Machine-learning estimates, not calculations

Task: estimate the estimated HSE06 result for a barium–manganese defect pair (Ba_Sn–Mn_Sn) in romarchite (OSn) (remark: shallow levels aren't counted).
Answer: acceptor ionization energy (0/-1) 0.58 eV

Task: estimate the surrogate HSE06 result for a rhenium–vacancy defect pair (Re_Si–V_O) in low quartz (O2Si) (remark: shallow levels aren't counted).
Answer: trap level Et − Ev (+4/+3) 0.53 eV

Task: estimate the ML-HSE06 result for a phosphorus–titanium defect pair (P_O–Ti_Hf) in m-HfO2 (remark: shallow levels aren't counted).
Answer: trap level Et − Ev (-1/-2) 4.32 eV

Task: estimate the surrogate HSE06 result for an iodine–indium defect pair (I_C–In_C) in cubic diamond (C) (remark: shallow levels aren't counted).
Answer: trap level Et − Ev (+2/+1) 2.46 eV

Task: estimate the ML-predicted HSE06 result for an arsenic–phosphorus defect pair (As_Zn–P_Zn) in GaInO4Zn (P2/m) (atomically ordered alloy) (remark: shallow levels aren't counted).
Answer: trap level Et − Ev (+4/+2) 2 eV

Task: estimate the surrogate HSE06 result for Fe on Al's site next to interstitial H in wurtzite AlN (P63mc) (remark: shallow levels aren't counted).
Answer: trap level Et − Ev (+1/0) 1.98 eV

Task: estimate the estimated HSE06 result for a selenium–vacancy defect pair (Se_S–V_S) in 2H-S2W (P63/mmc) (remark: shallow levels aren't counted).
Answer: acceptor ionization energy (0/-1) 1.05 eV

Task: estimate the surrogate HSE06 result for a magnesium–rhenium defect pair (Mg_Be–Re_Be) in alpha-BeO (remark: shallow levels aren't counted).
Answer: trap level Et − Ev (-2/-3) 8.88 eV

Task: estimate the surrogate HSE06 result for Ca on Si's site next to interstitial Na in β-Si3N4 (P63/m) (remark: shallow levels aren't counted).
Answer: trap level Et − Ev (+1/0) 0.72 eV

Q: What does estimated HSE06 give for S on O's site next to interstitial Be in alpha-Al2O3 (R-3c) (remark: shallow levels aren't counted)?
A: The trap level Et − Ev (+4/+2) is 0.94 eV.

Q: What does ML-estimated HSE06 give for an arsenic–chromium defect pair (As_Si–Cr_i) in 4H-CSi (P63mc) (remark: shallow levels aren't counted)?
A: The trap level Et − Ev (+2/+1) is 1.79 eV.

Task: estimate the ML-predicted HSE06 result for interstitial H next to interstitial O in wurtzite GaN (P63mc) (remark: shallow levels aren't counted).
Answer: trap level Et − Ev (+1/-1) 2.03 eV

Q: What does ML-HSE06 give for a copper–tungsten defect pair (Cu_Zr–W_Zr) in HfO4Zr (Pc) (atomically ordered alloy) (remark: shallow levels aren't counted)?
A: The trap level Et − Ev (-5/-6) is 5.42 eV.

Q: What does surrogate HSE06 give for P on O's site next to interstitial Mn in beta-Ga2O3 (C2/m) (remark: shallow levels aren't counted)?
A: The acceptor ionization energy (0/-1) is 4.16 eV.

Task: estimate the ML-HSE06 result for a gallium–nitrogen defect pair (Ga_O–N_O) in B4 OZn (remark: shallow levels aren't counted).
Answer: trap level Et − Ev (0/-2) 2.53 eV

Task: estimate the ML-HSE06 result for a molybdenum–antimony defect pair (Mo_W–Sb_W) in 2H-Se2W (remark: shallow levels aren't counted).
Answer: acceptor ionization energy (0/-1) 0.06 eV